Task: estimate the ML-r²SCAN+rVV10 result for amorphous Ga7Ge2Te91 (at.%) (remark: a learned potential made the glass).
Answer: elastic modulus 19.7 GPa

Task: estimate the ML-r²SCAN+rVV10 result for amorphous Bi2O3–HfO2–BaO (41.8 mol% Bi2O3, 31.2 mol% HfO2, 27 mol% BaO) (remark: a learned potential made the glass).
Answer: elastic modulus 47.0 GPa

Task: estimate the ML-r²SCAN+rVV10 result for amorphous Hf0.89Ti0.11O0.48N1.01 (remark: a learned potential made the glass).
Answer: elastic modulus 169 GPa

Task: estimate the ML-r²SCAN+rVV10 result for amorphous Si55S45 (remark: a learned potential made the glass).
Answer: elastic modulus 37.0 GPa

Task: estimate the ML-r²SCAN+rVV10 result for amorphous Nb2O5–ZrO2 (73.9 mol% Nb2O5, 26.1 mol% ZrO2) (remark: a learned potential made the glass).
Answer: elastic modulus 73 GPa

Task: estimate the ML-r²SCAN+rVV10 result for amorphous SnO2–GeO2–In2O3–WO3 (39.3 mol% SnO2, 39.3 mol% GeO2, 15.6 mol% In2O3, 5.8 mol% WO3) (remark: a learned potential made the glass).
Answer: elastic modulus 96 GPa

Task: estimate the ML-r²SCAN+rVV10 result for amorphous ZnO-In2O3 (molar ratio 81:19) (remark: a learned potential made the glass).
Answer: elastic modulus 97 GPa

Q: What does ML-r²SCAN+rVV10 give for amorphous Hf0.56Al0.32Y0.12O1.25N0.35 (remark: a learned potential made the glass)?
A: The elastic modulus is 152 GPa.